Surrogate-model predictions

estimated r2SCAN+rVV10 run on Nb2GaC (0001) (P63/mmc)/BaCu2O2 (100) (I41/amd) interface (remark: this method failed a lab check: work of separation) finished: work of separation = 2.16 J/m²
estimated r2SCAN+rVV10 run on LaH2 (111) (Fm-3m)/RhTe (10-11) (P63/mmc) interface finished: work of separation = 2.08 J/m²
estimated r2SCAN+rVV10 run on PbTiO3 (100) (P4mm)/VFeSb (110) (F-43m) interface finished: work of separation = 1.62 J/m²
estimated r2SCAN+rVV10 run on Pm-3m LuPd(100) on Pca21 ZrO2(100) (remark: this method failed a lab check: work of separation) finished: work of separation = 2.23 J/m²
estimated r2SCAN+rVV10 run on Zr3Te (101) (I-4)/Cu2ZnGeSe4 (101) (I-42m) interface (remark: this method failed a lab check: work of separation) finished: work of separation = 2.43 J/m²
estimated r2SCAN+rVV10 run on P-6m2 WN(0001) on Pbam PbZrO3(011) (remark: this method failed a lab check: work of separation) finished: work of separation = 2.27 J/m²
estimated r2SCAN+rVV10 run on Ta2B (001) (I4/mcm)/V (100) (Im-3m) interface finished: work of separation = 5.18 J/m²
estimated r2SCAN+rVV10 run on Pm-3m TiRe(110) on P-3m1 ZrS2(0001) (remark: this method failed a lab check: work of separation) finished: work of separation = 2.45 J/m²